Estimates, from a fitted model

For each compound: ML-estimated band gap [eV]; ML-estimated room-temperature thermal conductivity [W/(m K)]; ML-estimated shear modulus [GPa]
Al0.06Ga0.94As: 1.49 15.5 45.5
Y4SnS4: 0.70 2.77 36.4
IrBaS: 0.96 2.49 31.5
EuS0.8Te0.2: 1.81 2.16 31.9
GeBi4P2Se10: 0.80 0.62 18.4
CaHo2Se4: 2.32 1.85 26.3
CoPtS6Te: 0.95 5.2 31.7
Mg3S4: 3.08 2.75 31.1
K2LiY0.2Er0.8F6: 10.46 1.61 24.6
Er(InSe2)3: 1.18 0.72 19.5
monoclinic RbV0.04Nb1.96PS10 [Pc]: 1.74 1.12 11.2
Na3La5Zn0.9Mg0.1O10: 4.59 1.56 48.0
Sc(InS2)3: 1.56 1.52 26.7
Ca1.4Sr0.6Er2Fe4O11: 1.95 3.46 79
Mn2Nb2Cu3Se10: 1.47 2.30 17.2
Ca2Ni0.9Cr0.1OsO6: 0.37 2.75 59
orthorhombic RbLaCdTe3 [Cmcm]: 2.02 0.73 10.8
Ba0.97Sr0.03ZrN2: 1.94 3.84 41.7
Cs2SnBr4.4I1.6: 2.05 0.425 5.8
Co0.16Fe1.84BP3O12: 3.27 4.49 47.5
cubic Rb2SnH3Br3 [Fm-3m]: 3.65 0.70 6.8
Bi2S0.11O2.89: 2.83 0.99 27.1
Pr0.3Er0.7FeO3: 1.96 3.67 84
BaCr2SiAs6: 0.46 2.28 34.3